Estimated by a model fitted to DFT

1. wurtzite aluminium nitride, sulfur–phosphorus defect pair (S(N)–P(Al)): estimated hybrid DFT (HSE06) E_bind for P(Al)^•• + S(N)^• → (P(Al)-S(N))^••• (energy cost of separating the pair) -1.17 eV
2. tetragonal SrTiO3 (I4/mcm), interstitial F next to interstitial Fe: estimated hybrid DFT (HSE06) E_bind for EF = Ev + Eg/2 (energy cost of separating the pair) 0.2 eV
3. zinc-blende GaAs (F-43m), B on Ga's site next to Nb on Ga's site: estimated hybrid DFT (HSE06) E_bind for B(Ga)^× + Nb(Ga)^• → (B(Ga)-Nb(Ga))^• (energy cost of separating the pair) 0.03 eV
4. rock-salt magnesium monoxide, yttrium–lanthanum defect pair (Y(Mg)–La(Mg)): estimated hybrid DFT (HSE06) E_bind for La(Mg)^• + Y(Mg)^• → (La(Mg)-Y(Mg))^•• (energy cost of separating the pair) -0.45 eV
5. quartz (silicon(IV) oxide) (P3_221), carbon–aluminum defect pair (C(i)–Al(Si)): ML-hybrid DFT (HSE06) E_bind for Al(Si)′ + C(i)^• → (Al(Si)-C(i))^× (energy cost of separating the pair) 1.53 eV
6. theta-aluminum(III) oxide, potassium–indium defect pair (K(i)–In(Al)): ML-estimated hybrid DFT (HSE06) E_bind for p-type limit, EF = Ev (energy cost of separating the pair) 0.04 eV
7. hexagonal lanthanum sesquioxide, sodium–nitrogen defect pair (Na(i)–N(i)): ML-estimated hybrid DFT (HSE06) E_bind for N(i)′ + Na(i)^• → (N(i)-Na(i))^× (energy cost of separating the pair) 0.41 eV
8. 4H-carborundum, nitrogen–chromium defect pair (N(i)–Cr(i)): ML-predicted hybrid DFT (HSE06) E_bind for Cr(i)^× + N(i)′ → (Cr(i)-N(i))′ (energy cost of separating the pair) 1.65 eV
9. sinoite (disilicon dinitride oxide), zinc–aluminum defect pair (Zn(Si)–Al(Si)): surrogate hybrid DFT (HSE06) E_bind for Al(Si)′ + Zn(Si)′ → (Al(Si)-Zn(Si))′′ (energy cost of separating the pair) -0.4 eV
10. hexagonal boron nitride, cobalt–hafnium defect pair (Co(i)–Hf(B)): surrogate hybrid DFT (HSE06) E_bind for Hf(B)′ + Co(i)^× → (Hf(B)-Co(i))′ (energy cost of separating the pair) 1.83 eV
11. o-hafnium(IV) oxide (Pca2_1), hydrogen–manganese defect pair (H(i)–Mn(Hf)): ML-estimated hybrid DFT (HSE06) E_bind for Mn(Hf)′′ + H(i)′ → (Mn(Hf)-H(i))′′′ (energy cost of separating the pair) -0.05 eV
12. C (Fd-3m), W on C's site next to interstitial O: ML-estimated hybrid DFT (HSE06) E_bind for W(C)^× + O(i)^× → (W(C)-O(i))^× (energy cost of separating the pair) 3.83 eV
13. hafnium zirconate (Pc), cobalt–barium defect pair (Co(i)–Ba(Zr)), ordered arrangement of the alloy atoms: ML-hybrid DFT (HSE06) E_bind for Ba(Zr)′′ + Co(i)^• → (Ba(Zr)-Co(i))′ (energy cost of separating the pair) 0.67 eV
14. c-elemental silicon, palladium–lanthanum defect pair (Pd(Si)–La(Si)): estimated hybrid DFT (HSE06) E_bind for neutral defects (energy cost of separating the pair) 1.4 eV
15. 2H-moly disulfide, tungsten–phosphorus defect pair (W(Mo)–P(Mo)): ML-hybrid DFT (HSE06) E_bind for P(Mo)^× + W(Mo)^× → (P(Mo)-W(Mo))^× (energy cost of separating the pair) -0.1 eV
16. wurtzite zinc monoxide (P6_3mc), silicon–calcium defect pair (Si(Zn)–Ca(Zn)): ML-predicted hybrid DFT (HSE06) E_bind for neutral defects (energy cost of separating the pair) 0.14 eV
17. CuAu-I ordered InGaAs2 (P-4m2), manganese–hydrogen defect pair (Mn(i)–H(i)), ordered arrangement of the alloy atoms: ML-estimated hybrid DFT (HSE06) E_bind for H(i)^• + Mn(i)^• → (H(i)-Mn(i))^•• (energy cost of separating the pair) 0.1 eV
18. bixbyite diindium trioxide (Ia-3), sulfur–niobium defect pair (S(O)–Nb(In)): estimated hybrid DFT (HSE06) E_bind for EF = Ev + Eg/2 (energy cost of separating the pair) -0.55 eV
19. 2H-tungsten(IV) sulfide (P6_3/mmc), tantalum–gallium defect pair (Ta(W)–Ga(W)): estimated hybrid DFT (HSE06) E_bind for Ga(W)′ + Ta(W)′ → (Ga(W)-Ta(W))′′ (energy cost of separating the pair) -0.51 eV
20. cubic Sc2O3 (Ia-3), Se on O's site next to Ta on Sc's site: ML-estimated hybrid DFT (HSE06) E_bind for Se(O)^•• + Ta(Sc)^•• → (Se(O)-Ta(Sc))^•••• (energy cost of separating the pair) -0.88 eV
21. beta-Si3N4 (P63/m), vacancy of N next to interstitial K: ML-estimated hybrid DFT (HSE06) E_bind for V(N)′ + K(i)′ → (V(N)-K(i))′′ (energy cost of separating the pair) 2.98 eV
22. InGaZnO4 (P2/m), B on Ga's site next to a vacancy of O, an ordered alloy: ML-hybrid DFT (HSE06) E_bind for EF = Ev + Eg/2 (energy cost of separating the pair) 0.92 eV
23. wurtzite gallium mononitride, yttrium–sulfur defect pair (Y(Ga)–S(N)): ML-predicted hybrid DFT (HSE06) E_bind for EF = Ev + Eg/2 (energy cost of separating the pair) -0.15 eV
24. zinc-blende indium monophosphide, magnesium–gallium defect pair (Mg(In)–Ga(P)): ML-hybrid DFT (HSE06) E_bind for Ga(P)^•••• + Mg(In)′ → (Ga(P)-Mg(In))^••• (energy cost of separating the pair) 1.7 eV